To the reader: each result here is what a machine-learned model estimates the named functional would give, not a calculation or measurement. Some random noise has been added.

For a system consisting of a substitutional Si atom at the interface that Ge (001) forms with Sc₃Si₅ (AlB2 type with ordered vacancies) (remark: an idealized interface), the estimated r2SCAN meta-GGA best-site segregation energy is -0.2 eV.
The estimated r2SCAN meta-GGA segregation energy (dopant energy at the best interface site minus that inside the semiconductor) for N on a host lattice site located at the SiGe (110)/PdSi boundary (remark: an idealized interface) is -3.0 eV.
With exchange and correlation described by estimated r2SCAN meta-GGA, the interfacial segregation energy (energy at the preferred interface site, taking the semiconductor interior as zero) for Pd at an interstitial site at the Hf₃Si₂/Si (001) interface (remark: an idealized interface) is -1.8 eV.
What does estimated r2SCAN meta-GGA give for the interfacial dopant segregation energy of one Te atom in place of a host Ge atom at an interface site in the ZrGe₂/Ge (111) stack (remark: an idealized interface)? -3.0 eV.
Based on estimated r2SCAN meta-GGA, the segregation energy per atom (most stable interface position minus a position inside the semiconductor) for one Ti atom in an interstitial position at the interface between YSn₃ (relaxed from COD 4343790) and SiGe (001) (remark: an idealized interface) is estimated at -1.1 eV.
At the estimated r2SCAN meta-GGA level, the interface segregation energy for an interstitial N atom at the SiGe (110) face beneath a layer of Fe₃Si (remark: an idealized interface) is -1.6 eV.
Within estimated r2SCAN meta-GGA, the bulk-to-interface transfer energy (dopant energy at the best interface site minus that in the semiconductor) for Pd₂B on Si (001) with an interstitial Au atom at the interface (remark: an idealized interface) comes to -2.3 eV.
Note that the estimated r2SCAN meta-GGA bulk-to-interface transfer energy (dopant energy at the best interface site minus that in the semiconductor) for an interface between ScIr and Si (110) containing substitutional Be (remark: an idealized interface) is -1.07 eV.
Going by estimated r2SCAN meta-GGA, the segregation energy for the Sc_i defect at the interface of Ge (001) with an overlayer of LaGe (remark: an idealized interface) should be -1.6 eV.
Next is interstitial Ta where Er meets Si (111) (remark: an idealized interface), where estimated r2SCAN meta-GGA puts the best-site segregation energy (interface minus semiconductor interior) at -1.4 eV.
Applied to Na at an interstitial site at the junction of V₃Ge and Ge (110) (remark: an idealized interface), estimated r2SCAN meta-GGA gives the segregation energy (dopant energy at the best interface site minus that inside the semiconductor) as -1.6 eV.
The segregation energy per atom (most stable interface position minus a position inside the semiconductor) for O at an interstitial site at the Si (110) face beneath a layer of HfGe₂ (remark: an idealized interface), according to estimated r2SCAN meta-GGA, is -0.6 eV.
Estimated r2SCAN meta-GGA segregation energy (dopant energy at the best interface site minus that inside the semiconductor) for the Ti₂In₅ (relaxed from COD 7222709)/Si (001) interface with interstitial Hf (remark: an idealized interface): -3.3 eV.
At the estimated r2SCAN meta-GGA level, the interfacial segregation energy for an extra Zn atom between lattice sites at the interface between Sc and SiGe (110) (remark: an idealized interface) is -2.8 eV.
The table lists the estimated r2SCAN meta-GGA energy of segregation (dopant at the optimal interface site minus dopant in the semiconductor) for N at an interstitial site at the Os/Si (111) interface (remark: an idealized interface) as about -2.5 eV.
